Properties predicted by machine learning (not first-principles results)

orthorhombic Sr3Ta2O8 in Cmce, neutral V_Sr defect, strontium-rich environment / ML-r²SCAN / variation of the total magnetic moment: 1.45 μ_B
triclinic Al8Ga7BiO24 in P-1 / ML-r²SCAN / ρ: 5.50 g/cc
triclinic C28H28Cl6Fe2N4O2Se2 in P-1 / ML-r²SCAN+rVV10 shifted to the HSE06 gap / direct-transition absorption coefficient α(589 nm): 0.0 per μm
cubic BaGeSe2 in Fd-3m / ML-r²SCAN+rVV10 / predicted smallest direct gap: 1.79 eV